Learned estimates of DFT results:

ML-r2SCAN meta-GGA run on orthorhombic Be3HgO4 (#65) finished: electron effective mass m* = 0.42 m_e
ML-r2SCAN+rVV10 run on cubic Fr2AgGdCl6 (#225) finished: electron effective mass m* = 10.1 m_e
ML-HSE06 with spin-orbit coupling where it matters, over all directions run on orthorhombic Ca7TiP4O19 (#62) finished: electron effective mass m* = 15.9 m_e
ML-r2SCAN meta-GGA run on Na2BeO2 (Ibam) finished: electron effective mass m* = 0.47 m_e
ML-r2SCAN+rVV10 run on tetragonal Fr2SnBr4F2 (#139) finished: electron effective mass m* = 0.51 m_e
ML-r2SCAN+U run on trigonal KNiZn2O8 (#147) finished: electron effective mass m* = 7.4 m_e
ML-r2SCAN meta-GGA run on YPoO3 (C2) finished: electron effective mass m* = 0.86 m_e
ML-r2SCAN+rVV10 run on monoclinic K2RbH8C8BrO9 (#7) finished: electron effective mass m* = 6.8 m_e
ML-r2SCAN meta-GGA run on In2SnS4 (Fd-3m) finished: electron effective mass m* = 0.45 m_e
ML-r2SCAN+rVV10 run on RbLiCeCl6 (P-31c) finished: electron effective mass m* = 48 m_e
ML-r2SCAN+rVV10 run on triclinic C17H15SbO4 (#1) finished: electron effective mass m* = 6.2 m_e
ML-r2SCAN+rVV10 run on trigonal CsRbCd2Sb2 (#164) finished: electron effective mass m* = 0.081 m_e
ML-r2SCAN meta-GGA run on orthorhombic Ba4Ti3O10 (#42) finished: electron effective mass m* = 1.54 m_e
ML-r2SCAN+rVV10 run on triclinic C8H17NO8 (#2) finished: electron effective mass m* = 9.3 m_e
ML-r2SCAN meta-GGA run on monoclinic Nb3VO10 (#6) finished: electron effective mass m* = 1.15 m_e
ML-r2SCAN+rVV10 run on tetragonal Cs3K4Rb3Bi4Au2 (#81) finished: electron effective mass m* = 0.233 m_e
ML-r2SCAN+U run on trigonal Ba2AlCr2F11 (#145) finished: electron effective mass m* = 28 m_e
ML-r2SCAN+rVV10 run on ScCSe (C2/m) finished: electron effective mass m* = 0.92 m_e
ML-r2SCAN+rVV10 run on monoclinic Hf2ZrO5S (#14) finished: electron effective mass m* = 1.25 m_e
ML-r2SCAN+U+rVV10 run on trigonal LiMnAlF6 (#163) finished: electron effective mass m* = 0.59 m_e
ML-r2SCAN+U+rVV10 run on tetragonal Cs3Tl3Cr3FeCl20 (#115) finished: electron effective mass m* = 5.9 m_e
ML-r2SCAN+U run on monoclinic TlFe(VO4)2 (#12) finished: electron effective mass m* = 3.0 m_e
ML-r2SCAN meta-GGA run on orthorhombic Ba6Sr4Mn2Ge3O15 (#71) finished: electron effective mass m* = 0.88 m_e
ML-r2SCAN meta-GGA run on cubic LaGaCl6 (#225) finished: electron effective mass m* = 0.84 m_e